ML estimates for possibly hypothetical materials

ML-DFT (r2SCAN) gives the (112) facet of Mg3PdRh4 (Pmmm) a surface energy σ of 1.71 J/m². ML-DFT (r2SCAN) gives the (001) surface of Rb3As2PSe4S2 (P212121) a surface energy σ of 0.17 J/m². ML-r2SCAN+U gives a neutral Fe vacancy in NiFeAlO4 (Imma) (Fe-rich) a formation energy of 7.07 eV. ML-DFT (r2SCAN) predicts that La11Mg9Ag4 (Cmmm) has an E_f of -0.16 eV atom⁻¹. ML-RPBE predicts that the (100) facet of TeBi (I-4m2) has an electron work function of 4.09 eV. ML-r2SCAN+rVV10 with HSE06 band edges predicts that monolayer arsenene on AuAl2(111) (remark: this method failed a lab check) has an n-type Schottky barrier height of 0.64 eV. ML-r2SCAN+rVV10 gives the F-43m beryllium selenide (110)/Cmce cobalt digermanide (110) interface (remark: this method failed a lab check) a work of separation of 0.98 J/m². ML-hybrid DFT (HSE06) gives a S substitutional on N (S_N) in Si3N4 (trisilicon tetranitride) (P63/m) (remark: further charges may be stable) a (0/1-) charge transition level above the VBM of 4.27 eV. ML-r2SCAN+rVV10 gives the (112) facet of Sc2GeSe (I41/amd) an electron work function of 4.07 eV. ML-DFT (r2SCAN) gives Au2P7 (C2/m) an incompressibility of 79 GPa. an ML model of the study of adsorption in HSE06 (starting from r2SCAN's structures) predicts that the (001) facet of GdLi2Ga (Pmma) has a ΔE_H* (HSE06) of -0.60 eV. ML-DFT (r2SCAN) gives amorphous Y53Si47 oxynitride with 9% N (remark: a learned potential made the glass) an energy of formation of -3.22 eV atom⁻¹. ML-r2SCAN+rVV10 with HSE06 band edges predicts that a rhenium (0001) contact to zirconium nitride chloride monolayer (remark: this method failed a lab check) has an n-type Schottky barrier height of 0.08 eV. ML-DFT (r2SCAN) predicts that Mg2Er on GaSb(001) has an areal energy density of the interface of -0.73 J/m². ML-r2SCAN+rVV10 predicts that La2NiSnS6 (C2/m) has a shear modulus of 31.2 GPa. ML-DFT (r2SCAN) predicts that the (001) facet of KTlZnB2O5 (P-1) has an ionization energy of 5.24 eV. ML-DFT (r2SCAN) gives MnCo6Al5 (Cmmm) (remark: without LO-TO splitting) a maximum zone-center phonon frequency (no LO-TO splitting) of 411 cm-1. ML-DFT (r2SCAN) predicts that Ta2C on ZnSe(001) has an areal energy density of the interface of 0.98 J/m². ML-HSE06 + SOC predicts that In0.75Ga0.25As0.375P0.625/InAs0.1875P0.8125 on InP(001) (remark: this method failed a lab check) has a valence band step from InAs0.1875P0.8125 to In0.75Ga0.25As0.375P0.625 of 0.09 eV. ML-DFT (r2SCAN) gives the (131) facet of Ca5P8 (C2/m) a surface energy σ of 0.64 J/m². ML-DFT (r2SCAN) predicts that Mg2Rh4InSn (P4/mmm) has an estimated band gap of 0.00 eV. ML-HSE06 + SOC gives Si0.5625Ge0.4375/Si0.875Ge0.125, strained to Ge (110) (remark: this method failed a lab check) a valence band step from Si0.875Ge0.125 to Si0.5625Ge0.4375 of 0.16 eV. ML-r2SCAN and r2SCAN+rVV10 predicts that SiOS (Ima2) has a static k value of 4.27. ML-BEEF-vdW, on RPBE's structures gives the (010) facet of Ca2Pd4InSn (P1) a BEEF-vdW oxygen adsorption energy E_ads of -0.49 eV.